Estimates for ideal, clean interfaces

1. Co$_{2}$FeAl (100)/TiAl$_{3}$ (001): surrogate r²SCAN+rVV10 interface separation energy 5.62 J/m2